# Machine-learning estimates for real and hypothetical materials (not simulated directly)

With ML-r²SCAN+rVV10, we obtain for rhombohedral Na2TlPuBr6 (R3) a hole mass of 23.6 m_e.

With ML-r2SCAN meta-GGA, we obtain for amorphous Si0.57Mg0.22Ta0.21O1.302N0.389 (remark: a learned potential made the glass) a predicted gap with tail states of 2.89 eV.

Calculations on amorphous Sb16Se77Ge7 with ML-r²SCAN+D3 (remark: a learned potential made the glass) yield a predicted gap without tail states of 1.27 eV.

With ML-r2SCAN meta-GGA, we obtain for the (001) facet of monoclinic SrLa3SbSe4 (P21/m) a surface energy of 0.51 J/m2.

Calculations on the (20-1) facet of monoclinic Cs2SnSe3 (C2/m) (from the bulk band edges) with ML-r²SCAN+rVV10 yield an ionization energy of 4.53 eV.

Calculations on the BaxPb1−xTiO3 (x = 0.5)–KTaxNb1−xO3 (x = 0.75) heterointerface grown on BaTiO3(001) with an ML model of a dielectric-dependent hybrid+SOC (remark: this method failed a lab check) yield a hole barrier from the first layer into the second of 0.91 eV.

With ML-r2SCAN meta-GGA, we obtain for the (100) surface of Rh3Cu (Fm-3m) a work function of 4.78 eV.

Calculations on the (150) surface of SrGaSn2 (Cmcm) with ML-RPBE yield an adsorption energy of CO by RPBE of -0.24 eV.

With ML-HSE06 hybrid DFT, we obtain for Sr2AgP (R-3m) an electronic permittivity of 9.5.

With ML-r2SCAN meta-GGA, we obtain for tetragonal Au4Cd9 (I4/mmm) a predicted band gap of 0.00 eV.

With ML-r²SCAN+rVV10 with HSE06 band edges, we obtain for the point defect As_Se in trigonal AgScP2Se6 (P-31c) (growth conditions most conducive to defect formation) (remark: further charges may be stable) a formation energy with Fermi level in mid gap of 0.94 eV.

With ML-r²SCAN with HSE06's shift, we obtain for amorphous Si55Ca41P4 oxide (remark: a learned potential made the glass; this method failed a lab check) a predicted Tauc gap of 6.54 eV.

With ML-r2SCAN meta-GGA, we obtain for amorphous Si62B27Al11 oxide (remark: a learned potential made the glass) a static dielectric constant of 3.89.

With ML-r²SCAN+rVV10, we obtain for tetragonal NaAgCl2 (I-42d) an energy of formation of -1.31 eV/atom.

Calculations on Ta5FeCoRe3Pt4 (P4/nmm) with ML-r2SCAN meta-GGA yield a plasma frequency of 3.17 eV.

With ML-r²SCAN with HSE06's shift, we obtain for amorphous (TiO2)0.67(SiO2)0.33 (remark: a learned potential made the glass; this method failed a lab check) a predicted Tauc gap of 4.29 eV.

Calculations on triclinic Hf2Ta16Co2Pt2Rh (P1) with ML-r2SCAN meta-GGA yield a predicted band gap of 0.00 eV.

Calculations on rhombohedral AlBr2F (R3m) with ML-r²SCAN+rVV10 yield a mean electron mass of 0.41 m_e.

With ML-r2SCAN meta-GGA, we obtain for orthorhombic CsMgBi (Cmcm) a predicted band gap of 0.79 eV.

With ML-r²SCAN+rVV10 with HSE06 band edges, we obtain for P-4m2 AlInP2(100) [zincblende (110)] on F-43m CdS(110) a valence offset (film less substrate) of 0.93 eV.

Calculations on rhombohedral GaAl4P5 (R3m) (temperature: 300) with ML-r2SCAN meta-GGA yield a mean lattice thermal conductivity with one isotope of each element at 300 K by the Boltzmann equation in r2SCAN of 51 W/(m K).

With ML-HSE06+SOC, we obtain for the In0.5625Ga0.4375As0.5P0.5–ZnxCd1−xS (x = 0.4375) heterointerface grown on GaAs(001) (remark: this method failed a lab check) an electron barrier from the first layer into the second of -0.07 eV.

Calculations on fluorite-type HgF2 (110)/tetragonal CuInSe2 (110) with ML-r²SCAN+rVV10 (remark: this method failed a lab check) yield a work of separation of 1.36 J/m².

With ML-r²SCAN+rVV10, we obtain for cubic Si28C3N (I-43m) an energy of formation of 0.07 eV/atom.

Calculations on tetragonal Ta3W4C3 (I4/mmm) with ML-DFT (PBEsol) yield a phonon-limited resistivity at 300 K of 14.7 μΩ cm.

With ML-r²SCAN+D3, we obtain for amorphous Ge30Sb33Te37 (remark: a learned potential made the glass) a predicted gap without tail states of 0.93 eV.

With ML-DFT (PBEsol), we obtain for the (100) facet of tetragonal HfMnCo4Ga2 (P4/mmm) a surface energy of 2.35 J/m2.

Calculations on Pnma IrGe(011) on P-4m2 CdZnTe2(100) [zincblende (110)], fit 4 with ML-r²SCAN+rVV10 (remark: this method failed a lab check) yield a work of separation of 0.91 J/m².

Calculations on Al0.875Ga0.125As/Al0.625Ga0.375As on GaAs(001) with ML-HSE06+SOC (remark: this method failed a lab check) yield a hole barrier from the first layer into the second of -0.15 eV.

With ML-r²SCAN+rVV10 with HSE06 band edges, we obtain for F-43m BeS(110) on P4/nmm PrOBr(001) (remark: 4f levels left out) a valence offset (film less substrate) of 0.62 eV.

Calculations on monoclinic C15H16N2O (Cc) with ML-r²SCAN+rVV10 yield a bulk modulus of 12.2 GPa.

With ML-r2SCAN meta-GGA, we obtain for orthorhombic ZrCoAs (Pnma) a plasma frequency of 0.96 eV.